Predictions of a model fitted to DFT (not simulated directly):

crystal, symmetry, system, functional, remark, result
a-Ti0.62Bi0.25La0.13O1.81, -, -, ML-r2SCAN with HSE06's shift, a learned potential made the glass; this method failed a lab check, refractive index at 633 nm 2.374
Co2Ni9Zn, P4/mmm, -, ML-r2SCAN meta-GGA, -, reflectance (450 nm) 65.4 %
ordered W0.6Mo0.4O3, P2_1/m, -, ML-r2SCAN+U, -, Curie Weiss temperature -9 K
CaBiMnO5, P2_1/c, -, ML-r2SCAN+U+rVV10, -, density 5.49 g/cm³
CaHgSb2, P2_1/c, -, ML-r2SCAN meta-GGA, -, Young's modulus 48.4 GPa
Er2SiO4Se, Pbcm, -, ML-r2SCAN meta-GGA, -, electron polaron binding 149 meV
Sc6LaGe2Te3, C2/m, -, ML-r2SCAN+rVV10, -, lowest plasma frequency 2.14 eV
HfZn8Sn3O13, P3_2, at 300 K, ML-r2SCAN meta-GGA, -, lattice thermal conductivity (c) 2.14 W/(m K)
Zn0.625Cd0.375Se/Hg0.5Zn0.3125Cd0.0625Mg0.125S on InP(001), -, -, ML-HSE06+SOC, -, predicted first layer's gap 1.81 eV
Hf2Ag9Sb3Te3, C2221, -, ML-r2SCAN+rVV10, -, reflectance (dip in reflectance) 43.6 %
CsCuCl3, P4_2/mbc, -, ML-r2SCAN+U, -, lead of parallel spins over the best other order -21 meV per magnetic atom
BeGa4Sb4Se, Imm2, -, ML-r2SCAN+rVV10, -, cohesive energy 3.29 eV/atom
Si6Bi11Te9Se10, P-3m1, -, ML-r2SCAN+rVV10, -, plasmonic quality −ε1/ε2 at 633 nm 0.01
Ca12Au6Mo, Im-3, -, ML-r2SCAN meta-GGA, -, interband ε2 (3 eV) 3.96
YZrV, Pnma, -, ML-r2SCAN meta-GGA, -, lowest plasmon 13.1 eV
GaGeS3, P-31m, -, ML-r2SCAN and r2SCAN+rVV10, -, ionic permittivity 7.5
MgAg2Ge4, Imm2, -, ML-r2SCAN meta-GGA, -, highest plasma frequency 6.71 eV
Li4La3Cr2N6, C2/m, -, ML-r2SCAN meta-GGA, -, states at Fermi level 0.199 per eV per atom
Yb4Ni2InGe4, C2/m, -, ML-r2SCAN meta-GGA, -, elastic constant (C33) 136 GPa
Pnma Cr3C2(001) on P42/mbc PdSe(100), -, -, ML-r2SCAN+rVV10 with HSE06 band edges, this method failed a lab check, hole barrier 0.73 eV
cubic Li3Sb, -, -, ML-r2SCAN meta-GGA, -, highest polar longitudinal frequency 373 cm-1
Ni3MoO6, Ia-3, -, ML-r2SCAN+U, -, magnetisation 0.000 T
Ca2Au3Os4P2, Cmmm, -, ML-r2SCAN meta-GGA, -, rms Fermi velocity 4.01 ×10⁵ m/s
MgZn3, Pm-3m, -, ML-r2SCAN meta-GGA, -, reflectance (650 nm) 93.0 %